Surrogate-model predictions for possibly hypothetical materials (not first-principles results).

formula, space group, theory, adsorption energy of S by HSE06 [eV]
Zr2CO(001) surface, "I41/amd, #141", an ML model of the study of adsorption in HSE06 (starting from r2SCAN+rVV10's structures), -1.70